Crystal & Symmetry & Method & Effective mass of electrons [mₑ] \\
\hline
NaRaIrH6 & Cm & ML-r²SCAN & 0.77 \\
In$_{4}$SnTe$_{7}$ & Pc, monoclinic & ML-r2SCAN+rVV10 & 0.44 \\